Surrogate-model predictions for real and hypothetical materials (not calculations):

When Ti–Hf–O glass (22.3 at.% Ti, 11 at.% Hf and 66.7 at.% O) is calculated with ML-r²SCAN+rVV10 (remark: a learned potential made the glass), the formation energy is -3.4 eV/atom.